# Approximate values from a learned model for possibly hypothetical materials

[ML-hybrid DFT (HSE06)] Sc3In2Hg6MoO18 [P21/c]: estimated band gap = 0.3 eV
[ML-hybrid DFT (HSE06)] Cu2Si [Pnma]: estimated band gap = 0.0 eV
[ML-hybrid DFT (HSE06)] PrSBr [Pmmn] (remark: 4f levels left out): estimated band gap = 3.8 eV
[ML-DD-RSH-CAM with spin-orbit coupling] RbLiCd3S4 [Cm]: estimated band gap = 3.4 eV
[ML-GW (G0W0@r2SCAN)] SrZnF4 [I4/mcm]: estimated band gap = 9.2 eV
[ML-hybrid DFT (HSE06)] C15In18ClNO4Se [P21]: estimated band gap = 0.3 eV
[ML-hybrid DFT (HSE06)] Sn2MnV2O8(OH) [P21/m]: estimated band gap = 1.8 eV
[ML-hybrid DFT (HSE06)] CrSnO2 [P21/m]: estimated band gap = 0.0 eV
[ML-hybrid DFT (HSE06)] Rb7Mn2Pt2C4I5 [P21/m]: estimated band gap = 1.5 eV
[ML-hybrid DFT (HSE06)] Ga2CrVO6 [R3]: estimated band gap = 3.1 eV
[ML-HSE06+D3] K4OI2 [I4/mmm]: estimated band gap = 2.5 eV
[ML-hybrid DFT (HSE06)] Ba6Gd2Te3O18 [Immm]: estimated band gap = 4.7 eV